Properties predicted by machine learning for real and hypothetical materials:

[ML-GW (G0W0 from r2SCAN)] CsRb2Ti3N3O3 (I212121): estimated VBM–CBM gap = 3.84 eV
[ML-r2SCAN+rVV10] 2L-YTe3 (remark: this method failed a lab check): ideal work of separation = 0.380 J/m2
[ML-r2SCAN] Al2OF4 (P21/c), (10-1) surface: ionisation energy = 8.85 eV
[ML-r2SCAN] Hf3Ni2Au3 (P-62m), Au and Hf on each other's sites, charge: 0: E_f (close antisite pair) = 1.80 eV